Surrogate-model predictions for real and hypothetical materials (not simulated directly)

Within ML-GW (G0W0 from HSE06), cubic Cd3BeS4 (P-43m, #215) is found to have a predicted E_g of 3.4 eV.